GeMoO4 [C2/m, no. 12] was studied in ML-HSE06 hybrid DFT, where its predicted band gap Eg equals 1.29 eV.
Na3Al3Sb4 [I-43d, no. 220] was studied in ML-HSE06 hybrid DFT, where its predicted band gap Eg equals 1.11 eV.
Cu4Ag3BiO8 [R-3m] was studied in ML-HSE06 hybrid DFT, where its predicted band gap Eg equals 0.00 eV.
Within ML-HSE06 hybrid DFT, Mg8Al7FeW8O48 [C2, no. 5] is found to have a predicted band gap Eg of 2.11 eV.
CuVO(BiO4) [Pnma, no. 62] was studied in ML-HSE06 hybrid DFT, where its predicted band gap Eg equals 3.51 eV.
Within ML-HSEsol, KAuTe [Ccc2, no. 37] is found to have a predicted band gap Eg of 1.67 eV.
Within ML-HSE06 hybrid DFT, MgScNiAgGe2 [I4/mmm, no. 139] is found to have a predicted band gap Eg of 0.00 eV.
Within ML-HSE06 hybrid DFT, LiBa2LaH4O2 [I4/mmm, no. 139] is found to have a predicted band gap Eg of 2.46 eV.